ML-RPBE gives Ti5ZrRh6(0 1 0) surface (Immm, no. 71) an adsorption energy of CO by RPBE of -1.70 eV.